Learned estimates of DFT results for real and hypothetical materials.

Calculations on SrGd2O4(100) on top of Hf5Al3N(10-10) with ML-r2SCAN+rVV10 (remark: this method failed a lab check) yield a work of separation of 1.59 J/m².